Formula	Space group	Case	Theory	Remark	Result
K2 S4 Se1	Pnma	-	ML-r2SCAN and r2SCAN+rVV10	-	electronic permittivity 4.14
Au3 O6 Sc1	P-1	N dopant on an O site (NO)	ML-HSE06	further charges may be stable	transition level above valence band (0/-1) 2.10 eV
Au1 N1 Ta1 Ti1	P-3m1	(0001)-oriented surface	ML-RPBE	-	adsorption energy of N by RPBE 2.48 eV
amorphous Al72Si21Y7 oxynitride with 50% N	-	-	ML-r2SCAN+rVV10	a learned potential made the glass	formation energy -2.22 eV/atom
La2Ni3 on AlGaN2(10-10)	-	-	ML-r2SCAN with HSE06 band edges	this method failed a lab check	electron barrier 1.94 eV
C2/m Al2O3(100) on Pm-3m BaSnO3(110)	-	-	ML-r2SCAN+rVV10 with HSE06 band edges	-	valence offset (film less substrate) 0.67 eV
Pb4 Tl5	I4/mmm	neutral Tl-site vacancy (VTl), at the Tl-rich extreme	ML-r2SCAN	-	formation energy 0.43 eV
Ag2 Mg2 O6 Te1	C2/m	-	ML-HSE06	-	electronic permittivity 3.42
Co2 Hf2 Mn1 Zn1	I-42d	-	ML-r2SCAN	-	formation energy -0.20 eV/atom
a-AlGeLaOx (Al:Ge:La = 43:29:28)	-	-	ML-r2SCAN	a learned potential made the glass	predicted gap with tail states 4.03 eV
Zn₀.₀₆₂₅Mg₀.₉₃₇₅S₀.₇₅Se₀.₂₅–ZnSe heterointerface, (001) orientation, at the in-plane lattice constant of InP	-	-	ML-HSE06 + spin-orbit coupling	this method failed a lab check	hole barrier from the first layer into the second -1.21 eV
Ta2B2N	R-3m	(01-15) surface	ML-r2SCAN	-	work function 4.02 eV
B1 O4 Pa1	Pmma	-	ML-r2SCAN+rVV10	-	formation energy -3.30 eV/atom
CaCO₃ (calcium carbonate)	P2₁/m	-	ML-r2SCAN	without LO-TO splitting	highest zone-center phonon 1513 cm-1
a-SiGeMgOx (Si:Ge:Mg = 50:28:22)	-	-	ML-r2SCAN	a learned potential made the glass	static dielectric constant 5.88
1L GaSe contacted by NiSi₂(110)	-	-	ML-r2SCAN+rVV10	-	unrelaxed work of separation 0.33 J/m²